These calculated values have been blurred a little, so none is exact.

The approximate r2SCAN (VASP, relaxed) result for the energy change on segregation from the bulk of sample 2 of germanium contacted by amorphous Ti$_{0.50}$Ge$_{0.50}$ with the Ge atom at site 4 of plane 2 (adjacent to 1 Ti and 4 Ge) replaced by S is about -1.85 eV.
With approximate r2SCAN (Ansatz, unrelaxed, k points: 2), the energy change on segregation from the bulk for S for Si in plane 2 (site 1, with 4 Si as neighbours) at a contact of amorphous Ti0.50Si0.50 on Si, sample 14 is about -1.54 eV.
The approximate r2SCAN (VASP, unrelaxed, k points: 4) value of the energy change on segregation from the bulk for the arsenic impurity occupying germanium site 3 in plane 4, surrounded by 1 Ge and 3 Si, at an amorphous Ti$_{0.50}$(Si,Ge)0.50 contact on Si$_{0.5}$Ge$_{0.5}$ (sample 2) is about -0.43 eV.
Next is the tin dopant replacing silicon at site 1 of atomic plane 3 (coordinated by 4 Si) at the interface between silicon and amorphous Ti$_{0.50}$Si$_{0.50}$, sample 3, where approximate HSE06 + spin-orbit coupling puts the energy change on segregation from the bulk at about 0.2 eV.
Checked the approximate HSE06 + spin-orbit coupling energy change on segregation from the bulk for substitutional As on Si site 1, coordinated by 2 Ti and 4 Si, on the film side of the interface between Si and amorphous Ti$_{0.50}$Si$_{0.50}$ (wide sample 4) and got about -1.59 eV.
Modelling sample 7 of silicon contacted by amorphous Ti$_{0.50}$Si$_{0.50}$ with the Si atom at site 1 of plane 1 (adjacent to 3 Ti and 3 Si) replaced by Sn with approximate r2SCAN (VASP, relaxed), one finds that the energy change on segregation from the bulk is -0.47 eV.
Next is S for Si in plane 3 (site 2, with 4 Si as neighbours) at a contact of amorphous Ti0.50Si0.50 on Si, sample 21, where approximate HSE06 + spin-orbit coupling puts the energy change on segregation from the bulk at about -1.58 eV.
